Estimated by a model fitted to DFT

Crystal & Theory & Work of separation W_sep [J/m2] \\
\hline
P6_3/mmc Ti2AlN (0001) on an I4/mmm VNi3 (001) substrate & ML-estimated r2SCAN+rVV10 & 5.8 \\